The ML-estimated atomic volume of C5H9Cl4Hg2BO2 is roughly 14.02 Å³.

Slide 4: AgGd2La3Se6S2 at a glance
ML-estimated volume per atom V₀: 24.5 Å³/atom